These calculated values have been blurred a little, so none is exact

Formula  Symmetry  System  Functional  Remark  Result
BN  F-43m  S_N–C_N complex  approximate HSE06  -  binding energy (positive if they attract) (C_N(-1) + S_N(+1) → C_N–S_N(0)) 0.6 eV
monoclinic ZrO2  P2_1/c  Sr_Zr–Al_Zr complex  approximate HSE06  -  binding energy (positive if they attract) (Fermi level at mid-gap) 0.01 eV
bixbyite In2O3  -  point defect N_O  approximate HSE06  -  transition level above valence band (0/-1) 2.02 eV
diamond cubic Si  Fd-3m  Au on Si's site next to interstitial Fe  approximate HSE06  at or just beyond a band edge in HSE06  transition level above valence band (+2/+1) 0.56 eV
beta-Si3N4  -  H_i–O_N complex  approximate HSE06  the host may rearrange around O_N(-1)  binding energy (positive if they attract) (O_N(-1) + H_i(-1) → O_N–H_i(-2)) -0.21 eV
HfO2  Pca21  F on O's site next to a vacancy of Hf  approximate HSE06  F_O–v_Hf can rearrange into a lower defect; v_Hf can rearrange into a lower defect  binding energy (positive if they attract) (F_O(+1) + v_Hf(-2) → F_O–v_Hf(-1)) 1.28 eV
ZnTe (zinc telluride)  F-43m  interstitial O (O_i) diffusion, zinc-blende, charge state -2  approximate r2SCAN  -  migration barrier (in all three dimensions) 1.55 eV
TiO2 (titanium oxide)  P4_2/mnm  interstitial Mo (Mo_i) diffusion, rutile, charge state +6  approximate HSE06  r2SCAN's barrier changed by +0.97 eV from the smaller supercell to the larger, so it may not be converged in the cell's size  migration barrier (along [1 -1 0]) 1.44 eV
zircon-type ZrSiO4  -  v_Zr–v_O complex  approximate HSE06  v_Zr(-4) may not be converged  binding energy (positive if they attract) (v_O(+2) + v_Zr(-4) → v_O–v_Zr(-2)) 3.52 eV
4H-SiC  -  C_i–P_C complex  approximate HSE06  -  binding energy (positive if they attract) (P_C(+1) + C_i(0) → P_C–C_i(+1)) 0.02 eV
TiSi2 (titanium silicide)  Fddd  migration of the P_Si–v_Si pair, C54  approximate r2SCAN  -  migration barrier (along [1 0 0]) 0.91 eV
GeO2  P3121  Br migration by the interstitial mechanism, α-quartz, charge -1  approximate r2SCAN  -  migration barrier (along [0 0 1]) 0.38 eV
wurtzite GaN  P63mc  Al on Ga's site next to Li on Ga's site  approximate HSE06  -  binding energy (positive if they attract) (Al_Ga(0) + Li_Ga(+1) → Al_Ga–Li_Ga(+1)) -0.13 eV
molybdenite (MoS2)  P6_3/mmc  W_Mo–N_S complex  approximate HSE06  -  binding energy (positive if they attract) (Fermi level at the valence band's top) 0.31 eV
low quartz (SiO2)  -  P_Si–Ga_Si complex  approximate HSE06  the host may rearrange around Ga_Si–P_Si(-2)  transition level above valence band (0/-2) 7.07 eV
cassiterite (SnO2)  -  Ta_Sn–N_O complex  approximate HSE06  N_O–Ta_Sn(+6) may not be converged; the host may rearrange around N_O–Ta_Sn(+6); N_O(+5) can rearrange into a lower defect; N_O(+5) may not be converged; the host may rearrange around N_O(+5)  binding energy (positive if they attract) (N_O(+5) + Ta_Sn(+1) → N_O–Ta_Sn(+6)) -0.24 eV